Estimated by a model fitted to DFT

crystal & symmetry & system & theory & remark & result \\
\hline
monoclinic HfO2 & P21/c & Ba on Hf's site next to a vacancy of Hf & ML-estimated HSE06 & shallow levels aren't counted & transition level for -4/-6 relative to the VBM 3.08 eV \\
4H-SiC & - & Ga at a C site next to La at a C site & surrogate HSE06 & - & neutral complex dissociation energy 1.62 eV \\